# Surrogate-model predictions for known or invented materials

Q: What does ML-r2SCAN+rVV10 give for CaGeN₂(101) [I4̄2d] with a MoSe₂(0001) [P6₃/mmc] overlayer?
A: The shortest nearest-neighbor distance across the interface is 2.8 angstrom.

Q: What does ML-r2SCAN meta-GGA give for monoclinic Ag₂ZnSiTe₂S₂ [C2, monoclinic]?
A: The max. longitudinal piezo voltage constant g is 52 mV m/N.